Estimates for ideal, clean interfaces

Formula & Functional & Work of interfacial separation [J/m2] \\
\hline
cubic CoAl2O4(111) on hexagonal WSe2(0001) & surrogate r2SCAN+rVV10 & 0.34 \\
orthorhombic Pd3B(001) on cubic NbRh3(100) & surrogate r2SCAN+rVV10 & 4.05 \\